{"formula": "orthorhombic dicalcium germanide", "case": "H interstitial, at the chemical potential limit most favorable to the defect", "xc": "ML-r2SCAN with HSE06 band edges", "remark": "further charges may be stable", "defect formation energy at mid-gap [eV]": 0.6}
{"formula": "tetragonal Co₂B (dicobalt boride)", "sg": "#140", "case": "(112)-oriented surface", "xc": "ML-DFT (r2SCAN)", "surface energy γ [J/m^2]": 2.8}
{"formula": "NiSi on c-BN(110)", "xc": "ML-r2SCAN with HSE06 band edges", "remark": "this method failed a lab check", "E_c − E_F at the interface [eV]": 2.8}
{"formula": "rhombohedral RbNdS₂(0001)/tetragonal CdGeAs₂(100) heterostructure", "xc": "ML-r2SCAN+rVV10 with HSE06 band edges", "remark": "4f levels left out", "valence band offset ΔE_v (positive if lower in CdGeAs₂) [eV]": 0.1}
{"formula": "Hf3Ti2TaN6", "sg": "R3m", "xc": "ML-DFT (r2SCAN)", "K_0 [GPa]": 287}
{"formula": "Pt6In", "sg": "R-3m", "case": "(10-17) surface", "xc": "ML-DFT (r2SCAN)", "surface energy γ [J/m^2]": 1.5}
{"formula": "amorphous Si73Mo27 oxide", "xc": "ML-DFT (r2SCAN)", "remark": "a learned potential made the glass", "static relative permittivity ε_r": 5.3}
{"formula": "cubic Gd₃Ga₅O₁₂ (gadolinium gallium garnet)", "sg": "#230", "case": "one gallium and one gadolinium atom with their lattice sites swapped, charge: 0", "xc": "ML-DFT (r2SCAN)", "ΔE for site exchange of a nearby atom pair [eV]": 2.9}
{"formula": "Li3SbSe4", "sg": "P2/c", "case": "Li on Sb's site", "xc": "ML-r2SCAN with HSE06 band edges", "remark": "further charges may be stable", "donor level (+/0) above E_v [eV]": 0.4}
{"formula": "monoclinic CuFe₂Pr₂", "sg": "#15", "case": "(111̄)-oriented surface", "xc": "ML-DFT (r2SCAN)", "work function [eV]": 2.8}
{"formula": "orthorhombic As₂Ge₅", "sg": "#72", "case": "(110)-oriented surface", "xc": "ML-RPBE", "ΔE_O (RPBE) [eV]": 0.4}
{"formula": "orthorhombic NaCN₂H (sodium hydrogen cyanamide)", "sg": "#57", "case": "(100)-oriented surface", "xc": "ML-DFT (r2SCAN)", "IP [eV]": 5.3}
{"formula": "monoclinic CuO₅PuSi", "sg": "#15", "xc": "ML-r2SCAN+U", "formation energy [eV per atom]": -2.6}
{"formula": "Ta₂O₅-Nb₂O₅-La₂O₃ glass (18 mol% Nb₂O₅ and 8 mol% La₂O₃, balance Ta₂O₅)", "xc": "ML-r2SCAN with HSE06's shift", "remark": "a learned potential made the glass; this method failed a lab check", "predicted optical gap E_opt from Tauc extrapolation [eV]": 4.5}
{"formula": "triclinic As₂Ca₃InLaP₃", "sg": "#2", "case": "Ca-on-In antisite, at the chemical potential limit most favorable to the defect", "xc": "ML-r2SCAN with HSE06 band edges", "remark": "further charges may be stable", "defect formation energy at mid-gap [eV]": 0.9}
{"formula": "tetragonal Zn₂TiO₄ (zinc orthotitanate)", "sg": "#95", "case": "(001)-oriented surface", "xc": "ML-r2SCAN+rVV10", "surface energy γ [J/m^2]": 1.3}